## tetragonal LaBi2Cu2O4Si2 (I4/mmm)
ML-r²SCAN+rVV10 results
reflectance (650 nm): 34.5 %

## tetragonal intermetallic Ba3Mg4 (I4/mmm)
ML-DFT-r2SCAN results
reflectance (650 nm): 65.8 %